{"formula": "ScPdPtSn (100)", "sg": "F-43m", "xc": "ML-r2SCAN meta-GGA", "surface formation energy [J/m2]": 1.4}
{"formula": "CsTlGa2Te3 (10-1)", "sg": "C2/m", "xc": "ML-r²SCAN+rVV10", "surface formation energy [J/m2]": 0.3}
{"formula": "Li2Mg3Si2 (01-11)", "sg": "R3m", "xc": "ML-r2SCAN meta-GGA", "surface formation energy [J/m2]": 0.8}
{"formula": "Ta12Fe10Ni17B9", "sg": "Pmmn", "case": "(010) surface", "xc": "ML-r2SCAN meta-GGA", "surface formation energy [J/m2]": 2.9}
{"formula": "Hf2WSb2 (113)", "sg": "P4_2/mnm", "xc": "ML-r2SCAN meta-GGA", "surface formation energy [J/m2]": 0.9}
{"formula": "C5H13ClN2O2S (011)", "sg": "P2_1/m", "xc": "ML-r²SCAN+rVV10", "surface formation energy [J/m2]": 0.2}
{"formula": "LaP3Te6 (10-2)", "sg": "P2_1/m", "xc": "ML-r²SCAN+rVV10", "surface formation energy [J/m2]": 0.2}
{"formula": "ZnNbN (0001)", "sg": "P3m1", "xc": "ML-r2SCAN meta-GGA", "surface formation energy [J/m2]": 1.0}